Properties predicted by machine learning (not first-principles results)

With ML-r2SCAN, we obtain for monoclinic Cr4S9O3 [Pc] a predicted bandgap of 0.51 eV.